ML estimates for materials that may not exist (not calculations)

amorphous SiO₂/HfO₂ gate stack with 75% Sn–25% Ta oxide dipole layer by ML-DFT (r2SCAN) (remark: a learned potential made the glass; this method failed a lab check; the HfO2 is largely crystalline) => gate threshold voltage shift -0.092 V
amorphous SiO₂/HfO₂ gate stack with 75% Rb–25% Ba oxide dipole layer by ML-DFT (r2SCAN) (remark: a learned potential made the glass; this method failed a lab check; the HfO2 is largely crystalline) => gate threshold voltage shift -2.050 V
amorphous SiO₂/HfO₂ gate stack with 50% Ba–50% Ti oxide dipole layer by ML-DFT (r2SCAN) (remark: a learned potential made the glass; this method failed a lab check; the HfO2 is largely crystalline) => gate threshold voltage shift -0.776 V
amorphous SiO₂/HfO₂ gate stack with 75% Pm–25% Gd oxide dipole layer by ML-DFT (r2SCAN) (remark: a learned potential made the glass; this method failed a lab check; the HfO2 is largely crystalline) => gate threshold voltage shift -0.532 V
amorphous SiO₂/HfO₂ gate stack with 75% Ce–25% V oxide dipole layer by ML-DFT (r2SCAN) (remark: a learned potential made the glass; this method failed a lab check; the HfO2 is largely crystalline) => gate threshold voltage shift -0.469 V
amorphous SiO2/HfO2 with an oxide layer of 50% V and 50% Sr by ML-DFT (r2SCAN) (remark: a learned potential made the glass; this method failed a lab check; the HfO2 is largely crystalline) => gate threshold voltage shift -0.637 V
amorphous SiO₂/HfO₂ gate stack with 50% Pr–50% W oxide dipole layer by ML-DFT (r2SCAN) (remark: a learned potential made the glass; this method failed a lab check; the HfO2 is largely crystalline) => gate threshold voltage shift -0.383 V
amorphous SiO2/HfO2 with an oxide layer of 75% La and 25% Zr by ML-DFT (r2SCAN) (remark: a learned potential made the glass; this method failed a lab check; the HfO2 is largely crystalline) => gate threshold voltage shift -0.522 V
amorphous SiO₂/HfO₂ stack with a layer of thallium oxide at a cation areal density of 10.9×10¹⁴ cm⁻² by ML-DFT (r2SCAN) (remark: a learned potential made the glass; this method failed a lab check; the HfO2 is largely crystalline) => gate threshold voltage shift -1.157 V
amorphous SiO2/HfO2 with an oxide layer of 50% Sn and 50% Zr by ML-DFT (r2SCAN) (remark: a learned potential made the glass; this method failed a lab check; the HfO2 is largely crystalline) => gate threshold voltage shift -0.101 V
amorphous SiO₂/HfO₂ gate stack with 50% Al–50% Bi oxide dipole layer by ML-DFT (r2SCAN) (remark: a learned potential made the glass; this method failed a lab check; the HfO2 is largely crystalline) => gate threshold voltage shift -0.355 V
amorphous SiO₂/HfO₂ gate stack with 75% Pb–25% Tl oxide dipole layer by ML-DFT (r2SCAN) (remark: a learned potential made the glass; this method failed a lab check; the HfO2 is largely crystalline) => gate threshold voltage shift -0.959 V